Machine-learning estimates for known or invented materials (not calculations).

Task: estimate the ML-r²SCAN result for PbHg2O2 (R-3m).
Answer: density 10.3 g/cm³